Machine-learning estimates, not calculations

We ran ML-r2SCAN+rVV10 on Fm-3m Na2Se(111) on Ibam SiS2(010) and found that its work of separation (WoS) is 0.2 J/m².
We ran ML-r2SCAN+rVV10 on P63/mmc WB2(0001) on Fm-3m PrN(100) (remark: this method failed a lab check: work of separation) and found that its work of separation (WoS) is 2.8 J/m².